A fitted model's guesses (not simulated directly).

[ML-r2SCAN+rVV10] NaTl2ZnFeCl8 in P-1, no. 2: mean electron effective mass = 16.2 m_e
[ML-HSE06] AlSb3As2PRu2 in P-1, no. 2: estimated band gap = 0.85 eV
[ML-HSE06+SOC] In0.25Ga0.75As0.6875Sb0.3125/In0.375Al0.625As0.5625Sb0.4375, (001) orientation, at the in-plane lattice constant of InP (remark: this method failed a lab check): hole barrier from the first layer into the second = 0.11 eV
[ML-r2SCAN] Hf5VN4 in C2/m, no. 12: shear modulus = 129 GPa
[ML-HSE06] Co2Be9Si in P-4m2, no. 115: electronic permittivity = 15.3
[ML-r2SCAN] Ga in P63/mmc, dilute Cr solute: heat of solution from its element = 0.33 eV
[ML-HSE06+SOC] In0.6875Ga0.3125As0.625P0.375/Zn0.6875Mg0.3125S0.125Se0.875, (110) orientation, at the in-plane lattice constant of GaAs (remark: this method failed a lab check): electron barrier from the first layer into the second = 0.45 eV
[ML-r2SCAN+rVV10] silicon-antimony-tellurium glass (7 at.% Si, 15 at.% Sb and 78 at.% Te) (remark: a learned potential made the glass): Young's modulus = 19.2 GPa
[ML-HSE06] Ga2O3 in C2/m, no. 12, Br-for-O substitution (Br_O) (remark: further charges may be stable): transition level above valence band (+1/0) = 4.17 eV
[ML-r2SCAN] Cr5Sb3(0001) surface in P63/mcm, no. 193: work function = 3.91 eV
[ML-r2SCAN] TaTi2Tc3Ni3Ge3 in F-43m, no. 216: mean electron effective mass = 1.06 m_e
[ML-r2SCAN] Hf4Ti4SiGe7Sb8 in I4/mmm: shear modulus = 78 GPa
[ML-r2SCAN+rVV10] Zn2ZrON2(100) surface in Cmc21, no. 36: ionization energy = 5.66 eV
[ML-r2SCAN+rVV10] CuAl2(110) on top of CsAgO(110) (remark: this method failed a lab check): work of separation = 1.20 J/m²
[ML-r2SCAN] SnBeF6(01-12) surface in R-3, no. 148, from the bulk band edges: ionization energy = 11.46 eV
[ML-r2SCAN] BaTb2ZnO5 in Pnma, no. 62: mean electron effective mass = 1.01 m_e